Machine-learning estimates, not calculations

We ran ML-predicted r2SCAN+rVV10 on Pnnm NiSb2(010) on I-42m Ag2BaGeS4(110) (remark: this method failed a lab check: work of separation) and found that its work of separation is 0.83 J/m^2.
We ran ML-predicted r2SCAN+rVV10 on P63/mmc Be(0001) on Pnma ThSe2(101) (remark: this method failed a lab check: work of separation) and found that its work of separation is 0.67 J/m^2.
We ran ML-predicted r2SCAN+rVV10 on Na2O(110) deposited on SrAgP(10-10) and found that its work of separation is 0.66 J/m^2.
We ran ML-predicted r2SCAN+rVV10 on Lu(0001) deposited on Mg2V2O7(001) (remark: this method failed a lab check: work of separation) and found that its work of separation is 3.14 J/m^2.
When AgCuS(001) deposited on AlP(111)B is calculated with ML-predicted r2SCAN+rVV10, the work of separation is 2.4 J/m^2.
We ran ML-predicted r2SCAN+rVV10 on Pt(111) deposited on PdTe2(0001) and found that its work of separation is 2.1 J/m^2.
When Ti(0001) on Mo-ended SrMoO3(001) (cubic perovskite structure) is calculated with ML-predicted r2SCAN+rVV10 (remark: this method has passed no lab check, and failed one on pairs that react), the work of separation is 4.1 J/m^2.
We ran ML-predicted r2SCAN+rVV10 on Nb3B4(101) deposited on Co2Si(001) and found that its work of separation is 4.76 J/m^2.
We ran ML-predicted r2SCAN+rVV10 on PtF4(100) deposited on AlPO4(0001) and found that its work of separation is 1.15 J/m^2.
We ran ML-predicted r2SCAN+rVV10 on Si3Ge(110) [diamond structure (100)] deposited on KF(100) and found that its work of separation is 0.43 J/m^2.
We ran ML-predicted r2SCAN+rVV10 on RbErS2(0001) deposited on RbTbSe2(11-20) and found that its work of separation is 0.32 J/m^2.
We ran ML-predicted r2SCAN+rVV10 on AgMg(110)/TaC(001) (remark: this method has passed no lab check, and failed one on pairs that react) and found that its work of separation is 1.57 J/m^2.
We ran ML-predicted r2SCAN+rVV10 on Ti3InN(110) deposited on ScAl3(110) and found that its work of separation is 4.44 J/m^2.
We ran ML-predicted r2SCAN+rVV10 on Zr(0001)/TiSi(210) (remark: this method has passed no lab check, and failed one on pairs that react) and found that its work of separation is 3.42 J/m^2.
We ran ML-predicted r2SCAN+rVV10 on LaCu2(0001) deposited on Pt(110) and found that its work of separation is 4.49 J/m^2.
When AlInP2(100) [zincblende (110)] deposited on LaAsTe(001) is calculated with ML-predicted r2SCAN+rVV10, the work of separation is 0.68 J/m^2.